Estimated by a model fitted to DFT

tetragonal CuAl$_2$(101)/perovskite NdRhO$_3$(001) interface / estimated r²SCAN+rVV10 (remark: this method failed a lab check: work of separation) / ideal work of separation 3.29 J m-2
C15 YNi$_2$(110)/fcc Al(111) interface / estimated r²SCAN+rVV10 / ideal work of separation 3.65 J m-2
hexagonal C(0001)/trigonal Pr$_2$O$_2$Se(0001) interface / estimated r²SCAN+rVV10 (remark: this method failed a lab check: work of separation) / ideal work of separation 0.35 J m-2
hexagonal La(0001)/monoclinic MoO$_2$(10$\bar{1}$) interface / estimated r²SCAN+rVV10 / ideal work of separation 3.15 J m-2
hexagonal Ta$_3$AlC$_2$(0001)/AlB2-type YbSi$_2$(10$\bar{1}$1) interface / estimated r²SCAN+rVV10 / ideal work of separation 3.62 J m-2
cubic Fe(100)/cubic YMg(111) interface / estimated r²SCAN+rVV10 / ideal work of separation 2.88 J m-2
cubic LuRh$_2$(100)/orthorhombic Zr$_3$AlN(021) interface / estimated r²SCAN+rVV10 / ideal work of separation 4.49 J m-2
monoclinic Ni$_3$Sn$_4$(001)/tetragonal CoPt(001) interface / estimated r²SCAN+rVV10 / ideal work of separation 3.33 J m-2
fcc Th(100)/hexagonal ScB$_2$(11$\bar{2}$0) interface / estimated r²SCAN+rVV10 / ideal work of separation 3.36 J m-2
Pm-3m YPd3(110) on Fm-3m VN(100) / estimated r²SCAN+rVV10 / ideal work of separation 2.27 J m-2
orthorhombic InGaN$_2$(010) [wurtzite (10-10)]/tetragonal Cu$_2$ZnGeSe$_4$(001) interface / estimated r²SCAN+rVV10 / ideal work of separation 1.21 J m-2
cubic PbS(100)/cubic ZrO$_2$(111) interface / estimated r²SCAN+rVV10 / ideal work of separation 0.57 J m-2